Estimated by a model fitted to DFT

{"compound": "Ni2In3 (01-11)/ZrNi3 (0001) junction", "method": "surrogate r2SCAN+rVV10", "interfacial work of separation [J/m2]": 2.82}